compound  functional  work of adhesion W_adh for rigid separation [J/m2]
monolayer PdS2 on TiTe2  ML-r²SCAN+rVV10  0.27
monolayer HfSe2 on PdTe2  ML-r²SCAN+rVV10  0.26
monolayer GaS on PdBi2  ML-r²SCAN+rVV10  0.25
Ag(100) contact to 1L-PtS2  ML-r²SCAN+rVV10  0.91
As(0001) contact to 1L-PtSe2  ML-r²SCAN+rVV10  0.29
VSe2 contact to 1L-GaTe  ML-r²SCAN+rVV10  0.26
Ti3C2Cl2 contact to 1L-SnS  ML-r²SCAN+rVV10  0.25
Ir(100) contact to 1L-PtS2  ML-r²SCAN+rVV10  2.19
Al(100) contact to 1L-ZrS3  ML-r²SCAN+rVV10  0.70
Ag(110) contact to 1L-arsenene  ML-r²SCAN+rVV10  0.84
Ta(111) contact to 1L-MoS2  ML-r²SCAN+rVV10  2.30
monolayer MoSe2 on NbN(100)  ML-r²SCAN+rVV10  1.05
Pb(111) contact to 1L-GaS  ML-r²SCAN+rVV10  0.30
Sb(01-12) contact to 1L-PdS2  ML-r²SCAN+rVV10  0.36
Os(0001) contact to 1L-α-In2Se3 (tetrahedral In down)  ML-r²SCAN+rVV10  2.60
Al(110) contact to 1L-SnS  ML-r²SCAN+rVV10  0.94
monolayer WSe2 on NiTe2  ML-r²SCAN+rVV10  0.30
monolayer h-BN on Pd(111)  ML-r²SCAN+rVV10  0.54
monolayer phosphorene on Re(0001)  ML-r²SCAN+rVV10  3.81
monolayer ZrSe3 on Mo(100)  ML-r²SCAN+rVV10  4.36
Ta2Se contact to 1L-ZrS2  ML-r²SCAN+rVV10  0.43
monolayer α-In2Se3 (tetrahedral In down) on Ta2Se  ML-r²SCAN+rVV10  0.31
monolayer PtS2 on ZrSiTe  ML-r²SCAN+rVV10  0.27
TaN(100) contact to 1L-SnS  ML-r²SCAN+rVV10  2.64